Approximate values from a learned model for known or invented materials (not calculations).

We ran ML-DFT-r2SCAN on CaLa2TeO7 (P21/c) and found that its Poisson ratio is 0.28.
When Br6Cs2Te (P4122, No. 91) is calculated with ML-r2SCAN+rVV10 shifted to the HSE06 gap, the refractive index at 589 nm is 2.3.
When Cr2V2W3 (R-3m, No. 166) is calculated with ML-DFT-r2SCAN, the transverse sound speed is 3.0 km/s.
When AlAuSi2 (Pnma) is calculated with ML-DFT-r2SCAN, the reflectance (633 nm) is 52 %.
When Ca8Zn3Sn3IrAu17 (Cm) is calculated with ML-DFT-r2SCAN, the rms Fermi velocity is 5.1 ×10⁵ m/s.
We ran ML-DFT-r2SCAN on a (110)-oriented GaSi3Ti2 surface (C2221, No. 20) and found that its tensile surface stress averaged over directions is 0.9 N/m.
When Cs2O4SiSr (P21/c, No. 14) is calculated with ML-DFT-r2SCAN, the cohesive energy is 5.0 eV/atom.
We ran ML-DFT-r2SCAN on Fr2O49Pd7S2Ta7Y7 (P312, No. 149) and found that its largest shear thickness coupling k2 is 1 %.
When Hf7Si (P-6m2, No. 187) is calculated with ML-DFT-r2SCAN, the interband ε2 (5 eV) is 8.2.
When Cmcm Pd3Te2(010) on Pnma Rb2ZnCl4(010) is calculated with ML-r2SCAN+rVV10 with HSE06 band edges (remark: this method failed a lab check), the hole barrier is 3.6 eV.
When Co4YZr3 (R-3m, No. 166) is calculated with ML-DFT-r2SCAN, the states at Fermi level with spin-orbit coupling is 0.43 per eV per atom.
When Hf3Pa3Cr3Ir3O26 (P42nm) is calculated with ML-DFT-r2SCAN, the universal anisotropy index is 1.1.
When H7IrNa3 (P42/mnm, No. 136) is calculated with ML-r2SCAN shifted to the HSE06 gap, the direct absorption at 589 nm is 0 per μm.
We ran ML-HSE06 + SOC on the GaSb0.875As0.125/GaSb heterojunction on a (001) In0.5Ga0.5Sb substrate and found that its estimated second layer's gap is 0.28 eV.
When CdCo3KN2Ni (P4/mmm, No. 123) is calculated with ML-DFT-r2SCAN, the elastic constant (C66) is 58 GPa.
We ran ML-r2SCAN+rVV10 on C18H22N2O4 (Pna21) and found that its distance to the next conduction band is 0.0 eV.
When SiO(SeO3) (Pnma) is calculated with ML-r2SCAN+rVV10 shifted to the HSE06 gap, the birefringence at long wavelengths is 0.11.
We ran ML-r2SCAN + SOC on BeH4KNa (P21/m, No. 11) and found that its r2SCAN gap with the coupling is 5.2 eV.
We ran ML-r2SCAN+rVV10 on R-3 ZnSnF6(01-12) on P-6m2 GaSe(0001) and found that its interface dipole is 0.3 eV.
We ran ML-DFT-r2SCAN on BK6NaSe11 (P63/m, No. 176) and found that its refractive index is 2.1.
When HfPt7Sr2 (I4/mmm) is calculated with ML-DFT-r2SCAN, the interband ε2 (2 eV) is 23.
We ran ML-DFT-r2SCAN on BaCaSi (Pnma, No. 62) and found that its ionic permittivity is 16.
When Cl6FeSr2 (P21212, No. 18) is calculated with ML-DFT-r2SCAN, the vibrational free energy (200 K) is -1 meV/atom.
We ran ML-DFT-r2SCAN on Hf5Rh2 (R-3m) and found that its elastic constant (C44) is 54 GPa.
We ran ML-r2SCANh, of the electrons alone, at long wavelengths on CaO6Ta2 (P-31m, No. 162) and found that its refractive index is 1.9.
When a neutral O vacancy in Mg3SbO6 (R-3) is calculated with ML-DFT-r2SCAN, the change of the net moment by a vacancy is -0.21 μB.
We ran ML-r2SCAN+rVV10 on Cr2CuHoMg2 (I-42m, No. 121) and found that its formation energy with spin-orbit coupling is 0.0 eV/atom.
When BaCa2O7Sn2 (Imm2, No. 44) is calculated with ML-r2SCAN shifted to the HSE06 gap, the refractive index at long wavelengths is 1.9.
When Ti6Ni2N (C2/m) is calculated with ML-DFT-r2SCAN, the resistivity times mean free path along best axis is 12 ×10⁻¹⁶ Ω m².
We ran ML-r2SCAN shifted to the HSE06 gap + SOC on Hg2LuO5Sc (I-42d, No. 122) and found that its refractive index at long wavelengths is 2.2.
When AgAlPr (Pnma, No. 62) is calculated with ML-DFT-r2SCAN (remark: 4f moments left out), the net magnetic moment is 0.00 μB per atom.
When CsRbPtS2 (C2) is calculated with ML-r2SCAN+rVV10, the Young's modulus is 40 GPa.